Estimated by a model fitted to DFT

| formula | symmetry | case | functional | remark | result |
|---|---|---|---|---|---|
| o-hafnium oxide | Pca21 | Sn-F pair (Sn(Hf)–F(i)) | ML-estimated HSE06 | - | Eb (Sn(Hf)^0 + F(i)^+1 ⇌ (Sn(Hf)–F(i))^+1, positive means attraction) 0.13 eV |
| 4H-silicon carbide | - | Cl-Ti pair (Cl(C)–Ti(Si)) | surrogate HSE06 | - | Eb (Cl(C)^+2 + Ti(Si)^0 ⇌ (Cl(C)–Ti(Si))^+2, positive means attraction) 1.46 eV |
| theta-Al2O3 | C2/m | I on O's site next to a vacancy of Al | ML-estimated HSE06 | shallow levels aren't counted | transition level ε(0/-1) measured from the VBM 2.66 eV |
| wurtzite GaN | P63mc | C on N's site next to Y on Ga's site | surrogate HSE06 | shallow levels aren't counted | transition level ε(+5/+3) measured from the VBM 0.03 eV |
| silicon-I | - | Ge-Pd pair (Ge(Si)–Pd(Si)) | surrogate HSE06 | - | Eb (Ge(Si)^0 + Pd(Si)^-1 ⇌ (Ge(Si)–Pd(Si))^-1, positive means attraction) 0.01 eV |